# Output of a DFT surrogate

compound	symmetry	method	polaron-renormalized hole effective mass [m_0]
Ba$_2$BeBiP	Cmc2$_1$	ML-r2SCAN+rVV10 and r2SCAN	0.41
Sr4Si2TeSe4S3	P212121	ML-r2SCAN+rVV10 and r2SCAN	2.33
Ga3PO7	C2221	ML-DFT (r2SCAN)	6.9
BrAlS$_2$	R$\bar{3}$m	ML-DFT (r2SCAN)	1.06